Calculated results with some random noise added

According to approximate DFT-HSE06, the As–F complex (As_Si–F_i) in zinc-blende Si0.5Ge0.5 (ordered alloy phase) (remark: As_Si–F_i(+2) can rearrange into a lower defect; F_i(+1) can rearrange into a lower defect; F_i can rearrange into a lower defect) has a complex binding energy (positive means attraction) for (As_Si–F_i)[2+] formed from As_Si[+] + F_i[+] of -0.21 eV. At the approximate DFT-HSE06 level, the C–Ti complex (C_O–Ti_Al) in α-alumina shows a complex binding energy (positive means attraction) for (C_O–Ti_Al)[+] formed from C_O[0] + Ti_Al[+] of 0.56 eV. According to approximate DFT-HSE06, the La–vacancy complex (La_Ca–V_Ca) in CaF2 (calcium fluoride) (Fm-3m) (remark: the host may rearrange around La_Ca–v_Ca(+1); the host may rearrange around v_Ca(0)) has a complex binding energy (positive means attraction) for (La_Ca–V_Ca)[+] formed from La_Ca[+] + V_Ca[0] of 0.22 eV. According to approximate DFT-HSE06, Sn on In's site next to a vacancy of P in zinc-blende InP (F-43m) has a complex binding energy (positive means attraction) for (Sn_In–V_P)[0] formed from Sn_In[+] + V_P[-] of 0.56 eV. According to approximate DFT-HSE06, the P–S complex (P_N–S_N) in GaN (gallium nitride) has a complex binding energy (positive means attraction) for neutral defects of -0.45 eV. According to approximate DFT-HSE06, the B–Si complex (B_C–Si_C) in 4H-silicon carbide (P63mc) has a complex binding energy (positive means attraction) for (B_C–Si_C)[+] formed from B_C[0] + Si_C[+] of 1.03 eV. At the approximate DFT-HSE06 level, the C–La complex (C_O–La_Hf) in baddeleyite-type hafnium oxide shows a complex binding energy (positive means attraction) for (C_O–La_Hf)[3+] formed from C_O[4+] + La_Hf[-] of 1.97 eV. According to approximate DFT-HSE06, the F–Ge complex (F_O–Ge_Y) in cubic yttrium oxide has a complex binding energy (positive means attraction) for (F_O–Ge_Y)[0] formed from F_O[+] + Ge_Y[-] of 0.88 eV.